Q: What does ML-DFT-r2SCAN give for tetragonal P4SrZn6 [I4/mmm]?
A: The estimated E_g is 0.00 eV.

Task: estimate the ML-DFT-r2SCAN result for orthorhombic Al4Cu3Fe3Li6 [Pmmm].
Answer: estimated E_g 0.00 eV